Estimated by a model fitted to DFT

crystal  symmetry  system  theory  result
θ-aluminium oxide  C2/m  C<sub>i</sub> migration, q=0  ML-estimated DFT (r2SCAN)  migration barrier 1.31 eV
zincblende gallium(III) phosphide  F-43m  Hf<sub>Ga</sub>-Te<sub>P</sub> pair  estimated hybrid DFT (HSE06)  binding energy E<sub>b</sub> (> 0 is attractive) for (Hf<sub>Ga</sub>–Te<sub>P</sub>) (q = 0) from Hf<sub>Ga</sub> (q = +1) + Te<sub>P</sub> (q = +1) + 2 e⁻ -0.19 eV
tetragonal zirconium oxide  P4<sub>2</sub>/nmc  Ga<sub>i</sub> migration, q=+3  estimated hybrid DFT (HSE06)  migration barrier 1.98 eV
bixbyite indium sesquioxide  Ia-3  P<sub>In</sub>-F<sub>i</sub> pair  surrogate hybrid DFT (HSE06)  binding energy E<sub>b</sub> (> 0 is attractive) for (P<sub>In</sub>–F<sub>i</sub>) (q = +1) from P<sub>In</sub> (q = +2) + F<sub>i</sub> (q = -1) 1.11 eV